Estimated by a model fitted to DFT

Calculations on a film of cubic GaAs(100) on cubic SiGe(110) with ML-predicted r2SCAN+rVV10 yield a work of separation W_sep of 2.19 J/m^2.

Calculations on Pnma BaCO3(001) on P63/mmc GaS(0001) with ML-predicted r2SCAN+rVV10 yield a work of separation W_sep of 0.25 J/m^2.

Calculations on I-42d MgGeAs2(110) on F-43m CdTe(110) with ML-predicted r2SCAN+rVV10 yield a work of separation W_sep of 0.57 J/m^2.

With ML-predicted r2SCAN+rVV10, we obtain for a film of trigonal Zr5Te6(10-11) on cubic CaSe(100) (remark: this method failed a lab check: work of separation) a work of separation W_sep of 0.33 J/m^2.

Calculations on Pmc21 AlGaN2(010) [wurtzite (10-10)] on Pnma YCuS2(100) with ML-predicted r2SCAN+rVV10 yield a work of separation W_sep of 0.74 J/m^2.

With ML-predicted r2SCAN+rVV10, we obtain for a film of cubic ScAl3(110) on fluorite-type DyH2(110) a work of separation W_sep of 1.55 J/m^2.

With ML-predicted r2SCAN+rVV10, we obtain for a film of cubic RbF(100) on cubic ZnSe(100) a work of separation W_sep of 0.58 J/m^2.

Calculations on a film of rock-salt NiO(100) on tetragonal CaHCl(001) with ML-predicted r2SCAN+rVV10 yield a work of separation W_sep of 0.43 J/m^2.

With ML-predicted r2SCAN+rVV10, we obtain for P63/m Nb3S4(10-10) on Pa-3 MgSe2(100) (remark: this method failed a lab check: work of separation) a work of separation W_sep of 1.43 J/m^2.

With ML-predicted r2SCAN+rVV10, we obtain for a film of cubic TiIr3(111) on orthorhombic Si2N2O(110) (remark: this method failed a lab check: work of separation) a work of separation W_sep of 2.76 J/m^2.

Calculations on a film of hexagonal Pd2Si(0001) on cubic GaN(111)B with ML-predicted r2SCAN+rVV10 (remark: this method failed a lab check: work of separation) yield a work of separation W_sep of 3.05 J/m^2.

Calculations on a film of bcc Li(100) on rock-salt PaN(100) with ML-predicted r2SCAN+rVV10 yield a work of separation W_sep of 1.53 J/m^2.

With ML-predicted r2SCAN+rVV10, we obtain for a film of bcc Mo(100) on cubic RuGe(100) (remark: this method failed a lab check: work of separation) a work of separation W_sep of 4.26 J/m^2.

Calculations on a film of tetragonal ZrO2(101) on γ-AgI(110) with ML-predicted r2SCAN+rVV10 yield a work of separation W_sep of 0.4 J/m^2.

Calculations on Pm-3m RuAl(100) on Fd-3m Si(110) with ML-predicted r2SCAN+rVV10 (remark: this method failed a lab check: work of separation) yield a work of separation W_sep of 6.19 J/m^2.

With ML-predicted r2SCAN+rVV10, we obtain for a film of orthorhombic P(010) on skutterudite IrSb3(110) a work of separation W_sep of 1.07 J/m^2.

With ML-predicted r2SCAN+rVV10, we obtain for a film of tetragonal BaS3(100) on cubic InP(111)A a work of separation W_sep of 1.18 J/m^2.

With ML-predicted r2SCAN+rVV10, we obtain for a film of bcc Mo(111) on tetragonal Cu2HgGeS4(001) (remark: this method failed a lab check: work of separation) a work of separation W_sep of 3.18 J/m^2.

With ML-predicted r2SCAN+rVV10, we obtain for Pm-3m NdCd(100) on F-43m SiGe(110) (remark: this method failed a lab check: work of separation) a work of separation W_sep of 2.78 J/m^2.

Calculations on a film of pyrochlore Bi2Ru2O7(110) on rhombohedral GeTe(11-20) with ML-predicted r2SCAN+rVV10 (remark: this method failed a lab check: work of separation) yield a work of separation W_sep of 0.93 J/m^2.

Calculations on R-3m TlBiS2(01-12) on P21/c As2S3(010) with ML-predicted r2SCAN+rVV10 yield a work of separation W_sep of 0.33 J/m^2.

Calculations on F-43m ScNiSb(110) on P-62m SrAs(10-10) with ML-predicted r2SCAN+rVV10 yield a work of separation W_sep of 1.68 J/m^2.

Calculations on Fd-3m LiZn(111) on P63/mmc Hf3Al3C5(0001) with ML-predicted r2SCAN+rVV10 yield a work of separation W_sep of 1.83 J/m^2.

With ML-predicted r2SCAN+rVV10, we obtain for a film of cubic YPt3(111) on orthorhombic RuP2(001) (remark: this method failed a lab check: work of separation) a work of separation W_sep of 3.34 J/m^2.

Calculations on a film of tetragonal Nd2O2Te(103) on monoclinic In6S7(100) with ML-predicted r2SCAN+rVV10 yield a work of separation W_sep of 0.9 J/m^2.

With ML-predicted r2SCAN+rVV10, we obtain for a film of L21 Co2MnSn(110) on hexagonal Ti(0001) a work of separation W_sep of 4.49 J/m^2.

Calculations on a film of hexagonal LaSeF(10-14) on tetragonal Ba3In2O6(001) with ML-predicted r2SCAN+rVV10 yield a work of separation W_sep of 0.98 J/m^2.

With ML-predicted r2SCAN+rVV10, we obtain for P-6m2 NbN(10-10) on P63/mmc AuSn(10-11) a work of separation W_sep of 1.27 J/m^2.

With ML-predicted r2SCAN+rVV10, we obtain for Fd-3m ScNi2(100) on Fm-3m NbC(100) a work of separation W_sep of 3.04 J/m^2.

Calculations on Fm-3m Cu(111) on I41/amd Sn(101) with ML-predicted r2SCAN+rVV10 yield a work of separation W_sep of 2.1 J/m^2.

With ML-predicted r2SCAN+rVV10, we obtain for Fm-3m Cu(111) on I-42d MgGeP2(101) (remark: this method failed a lab check: work of separation) a work of separation W_sep of 1.66 J/m^2.

With ML-predicted r2SCAN+rVV10, we obtain for P42/mnm ZnF2(101) on Pnma LaGaO3(110) a work of separation W_sep of 1.61 J/m^2.